Machine-learning estimates, not calculations

TiSi2(001) [Cmcm] on Mo2C(111) was studied in ML-predicted r2SCAN+rVV10, where its separation work equals 3.98 J/m2. Cu2SnTe3(010) on Ti5Se4(100) was studied in ML-predicted r2SCAN+rVV10, where its separation work equals 0.92 J/m2.